Crystal; Space group; System; Functional; Remark; Result
Pm-3n Nb3Pt(100) on P63/mmc LiNbO2(0001); -; -; ML-r²SCAN+rVV10 with HSE06 band edges; this method failed a lab check; electron barrier 1.64 eV
WZn2BeO6; P1, No. 1; -; ML-r²SCAN; -; hole mass 2.45 m_e
In2Mn(SO4)2·6H2O; P21/c, No. 14; -; ML-r²SCAN+U+rVV10; -; mean electron effective mass 0.48 electron masses
Sr4Hf3S10; I4/mmm; -; ML-r²SCAN+rVV10; -; bulk modulus 76 GPa
PaLa3Fe4S8; P2/m, No. 10; -; ML-HSE06; -; estimated band gap 0.00 eV
(112)-oriented Hf3Mn3NbGe4W27 surface; P-4m2, No. 115; -; ML-RPBE; -; adsorption energy of C by RPBE 0.81 eV
two-layer BiOsS4; -; -; ML-r²SCAN+rVV10; this method failed a lab check; work of separation 0.444 J/m²
NaNbO3/LaGaO3 on Sr0.5Ca0.5SnO3(001); -; -; an ML model of a dielectric-dependent hybrid with spin–orbit coupling; this method failed a lab check; hole barrier from the first layer into the second 0.14 eV
Y15SrBa2F18; C2/m, No. 12; -; ML-r²SCAN; -; formation energy -2.91 eV per atom
Be3N2; Ia-3; Li on Be's site; an ML model of the study of a defect (r²SCAN, against HSE06's band edges, with one trapped carrier's self-interaction removed); further charges may be stable; defect's formation energy in mid-gap, under the growth that favours it 0.52 eV
tetragonal InGaAs2(112) [zincblende (110)] grown on monoclinic AlNbO4(001); -; -; ML-r²SCAN+rVV10 with HSE06 band edges; -; valence offset (film less substrate) 3.72 eV
Sn3Pt12Rh; P4/mmm, No. 123; -; ML-r²SCAN; -; bulk modulus 230 GPa
B7AsP6; R3m, No. 160; migration of the B interstitial, ion charge: 3, path: the easiest; ML-HSE06 on a learned potential's paths; -; migration barrier 0.75 eV
Hg2MgS2Se; Cmc21; -; ML-r²SCAN+rVV10; -; bulk modulus 58 GPa
ZnNi3Ca2Si4; P-4m2, No. 115; -; ML-r²SCAN; -; resistivity at 300 K 15.2 μΩ cm
AlN(000-1)–V3Ge interface; -; -; ML-r²SCAN with HSE06 band edges; this method failed a lab check; electron barrier 2.33 eV
a-Hf0.9As0.1O2.05/4H-SiC interface; -; -; ML-r²SCAN with hybrid band edges; "a learned potential made the glass; this method failed a lab check"; electron barrier 0.89 eV
HfTh3O8; P42/nmc, No. 137; -; ML-r²SCAN+rVV10; -; hole mass 1.93 m_e
B2H11C3O2; P-1, No. 2; -; ML-r²SCAN+rVV10; -; hole mass 9.8 m_e
hexagonal WC(10-10) on orthorhombic Sr3Sn2O7(100); -; -; ML-r²SCAN+rVV10 with HSE06 band edges; this method failed a lab check; electron barrier 1.75 eV
V4SiP2; I4/mcm; -; ML-r²SCAN; -; estimated band gap 0.00 eV
K6PbSe4; P63mc; (11-22) surface; ML-r²SCAN+rVV10; -; ionization potential 2.92 eV
Au3IrNb12; Pmmm, No. 47; -; ML-r²SCAN; -; plasma frequency 2.51 eV
bilayer YI3; -; -; ML-r²SCAN+rVV10; this method failed a lab check; work of separation 0.171 J/m²
C6H12N2O8S2; P-1, No. 2; -; ML-HSE06; -; estimated band gap 5.61 eV
Sn4PaS7; Cm, No. 8; -; ML-r²SCAN; -; bulk modulus 29.8 GPa
Ta2NaGaO8; P2/c, No. 13; -; ML-r²SCAN+rVV10; -; formation energy -2.49 eV per atom
Ca6NiSb2; P-62m; -; ML-r²SCAN+rVV10; -; plasma frequency 1.45 eV
Al0.5Ga0.5As/MgS heterojunction, pseudomorphic on In0.4375Ga0.5625As(001); -; -; ML-HSE06 with spin–orbit coupling; this method failed a lab check; electron barrier from the first layer into the second 0.22 eV
(010)-oriented V3Nb4Hf2Y3O26 surface; P1, No. 1; -; ML-r²SCAN+rVV10; -; ionization potential 7.62 eV
(01-1)-oriented C13H6CrO5 surface; P-1, No. 2; from the bulk band edges; ML-HSE06; -; ionization potential 6.06 eV
GaScBa2S5; Cmc21, No. 36; -; ML-r²SCAN+rVV10; without LO-TO splitting; highest zone-center phonon frequency 398 cm⁻¹